Task: estimate the ML-r²SCAN with HSE06's shift result for melt-quenched amorphous W0.61Si0.39O2.61 (remark: a learned potential made the glass; this method failed a lab check).
Answer: estimated Tauc gap 4.2 eV

Task: estimate the ML-r²SCAN with HSE06's shift result for melt-quenched amorphous Ga0.48Ge0.11Te0.41 (remark: a learned potential made the glass; this method failed a lab check).
Answer: estimated Tauc gap 0.9 eV

Task: estimate the ML-r²SCAN with HSE06's shift result for melt-quenched amorphous Hf0.39Al0.31Si0.3O1.845 (remark: a learned potential made the glass; this method failed a lab check).
Answer: estimated Tauc gap 5.9 eV

Task: estimate the ML-r²SCAN with HSE06's shift result for melt-quenched amorphous Si0.72Sr0.18Al0.1O1.77 (remark: a learned potential made the glass; this method failed a lab check).
Answer: estimated Tauc gap 6.7 eV

Q: What does ML-r²SCAN with HSE06's shift give for melt-quenched amorphous SiNbOxNy (Si:Nb = 63:37, O:N = 83:17) (remark: a learned potential made the glass; this method failed a lab check)?
A: The estimated Tauc gap is 3.8 eV.

Q: What does ML-r²SCAN with HSE06's shift give for amorphous Mo63P29Zn8 oxide (remark: a learned potential made the glass; this method failed a lab check)?
A: The estimated Tauc gap is 4.0 eV.

Q: What does ML-r²SCAN with HSE06's shift give for melt-quenched amorphous Al0.7Lu0.18B0.12O1.5 (remark: a learned potential made the glass; this method failed a lab check)?
A: The estimated Tauc gap is 5.8 eV.

Task: estimate the ML-r²SCAN with HSE06's shift result for melt-quenched amorphous Bi0.57Al0.38Ta0.05O1.55 (remark: a learned potential made the glass; this method failed a lab check).
Answer: estimated Tauc gap 3.5 eV

Task: estimate the ML-r²SCAN with HSE06's shift result for melt-quenched amorphous Bi0.43Zr0.36Hf0.21O1.785 (remark: a learned potential made the glass; this method failed a lab check).
Answer: estimated Tauc gap 3.7 eV

Q: What does ML-r²SCAN with HSE06's shift give for amorphous Zr58Hf22Al20 oxide (remark: a learned potential made the glass; this method failed a lab check)?
A: The estimated Tauc gap is 5.2 eV.

Q: What does ML-r²SCAN with HSE06's shift give for melt-quenched amorphous Sn0.04Sb0.14Se0.82 (remark: a learned potential made the glass; this method failed a lab check)?
A: The estimated Tauc gap is 1.2 eV.

Task: estimate the ML-r²SCAN with HSE06's shift result for melt-quenched amorphous SiBaTiOxNy (Si:Ba:Ti = 62:33:5, O:N = 51:49) (remark: a learned potential made the glass; this method failed a lab check).
Answer: estimated Tauc gap 3.7 eV

Q: What does ML-r²SCAN with HSE06's shift give for amorphous Si61Al28B11 oxide (remark: a learned potential made the glass; this method failed a lab check)?
A: The estimated Tauc gap is 6.9 eV.

Q: What does ML-r²SCAN with HSE06's shift give for melt-quenched amorphous Si0.58B0.3Zr0.12O1.85 (remark: a learned potential made the glass; this method failed a lab check)?
A: The estimated Tauc gap is 6.2 eV.

Task: estimate the ML-r²SCAN with HSE06's shift result for melt-quenched amorphous Zr0.45Hf0.33Ti0.22O2 (remark: a learned potential made the glass; this method failed a lab check).
Answer: estimated Tauc gap 4.4 eV

Q: What does ML-r²SCAN with HSE06's shift give for melt-quenched amorphous Ag0.04Sb0.43Se0.53 (remark: a learned potential made the glass; this method failed a lab check)?
A: The estimated Tauc gap is 1.1 eV.